Estimated by a model fitted to DFT

Calculations on a film of technetium(10-10) [P6_3/mmc] on erbium(10-11) [P6_3/mmc] with ML-r2SCAN+rVV10 yield a W_sep of 3.79 J m⁻².
With ML-r2SCAN+rVV10, we obtain for a film of niobium nitride (10-10) [P-6m2] on RbHoO2(0001) [R-3m] (remark: this method failed a lab check: work of separation) a W_sep of 0.58 J m⁻².
With ML-r2SCAN+rVV10, we obtain for a beryllium(0001)/dimolybdenum nitride (101) stack (remark: this method has passed no lab check, and failed one on pairs that react) a W_sep of 3.44 J m⁻².
With ML-r2SCAN+rVV10, we obtain for a rhodium(001)/Si-terminated trivanadium silicide (111) stack (remark: this method has passed no lab check, and failed one on pairs that react) a W_sep of 5.69 J m⁻².
With ML-r2SCAN+rVV10, we obtain for a film of V3Ge(100) [Pm-3n] on TiRe(100) [Pm-3m] a W_sep of 5.76 J m⁻².
With ML-r2SCAN+rVV10, we obtain for a film of copper germanium telluride (101) [Imm2] on PdGa(111) [P2_13] a W_sep of 2.03 J m⁻².
With ML-r2SCAN+rVV10, we obtain for P63/mcm Ti5Si3(10-10) on I41md TaAs(103) a W_sep of 3.34 J m⁻².
With ML-r2SCAN+rVV10, we obtain for Pm-3n Nb3Ge(110) on C2/m TaSb2(001) a W_sep of 3.48 J m⁻².
With ML-r2SCAN+rVV10, we obtain for a film of titanium diantimonide (110) [I4/mcm] on nickel(110) [Fm-3m] a W_sep of 3.06 J m⁻².
Calculations on a film of zirconium digermanide (010) [Cmcm] on YNi2(100) [Fd-3m] with ML-r2SCAN+rVV10 yield a W_sep of 3.09 J m⁻².
With ML-r2SCAN+rVV10, we obtain for a film of titanium aluminide (101) [P4/mmm] on BaAgP(0001) [P6_3/mmc] (remark: this method failed a lab check: work of separation) a W_sep of 0.79 J m⁻².
With ML-r2SCAN+rVV10, we obtain for a film of cobalt(0001) [P6_3/mmc] on strontium chloride (111) [Fm-3m] (remark: this method failed a lab check: work of separation) a W_sep of 0.59 J m⁻².